Surrogate-model predictions for materials that may not exist

With ML-r2SCAN, we obtain for Nb and Ba on each other's sites in Ba2AlNbO6 (Pmm2) (charge: 0) an energy required to interchange two atoms on nearby lattice sites of 5.26 eV.